an ML model of a dielectric-dependent hybrid+SOC gives a β-Al0.25In0.25Ga1.5O3/β-(Al0.75In0.25)2O3 heterostructure grown on β-Ga2O3(010) (remark: this method failed a lab check) a conduction band lineup (β-Al1.5In0.5O3 measured from β-Al0.25In0.25Ga1.5O3) of 0.82 eV.